Machine-learning estimates for possibly hypothetical materials (not simulated directly).

formula, symmetry, theory, interband contribution to ε2 at 5 eV
orthorhombic Al5Mg, Cmmm, ML-DFT-r2SCAN, 1.33
InSi2, Pnma, ML-DFT-r2SCAN, 8.8
CaRh2Mg9, I41/amd, ML-DFT-r2SCAN, 2.69
trigonal BaIr4P2Pt5Rh6, P3m1, ML-DFT-r2SCAN, 6.61
La13In2Cu2IrPd, R3m, ML-DFT-r2SCAN, 5.86
monoclinic In3La4S3SnTe, Cm, ML-r²SCAN+rVV10, 7.36
orthorhombic IrRh5W2, Amm2, ML-DFT-r2SCAN, 11.2
monoclinic As2BiP3Sc6, C2/m, ML-DFT-r2SCAN, 8.40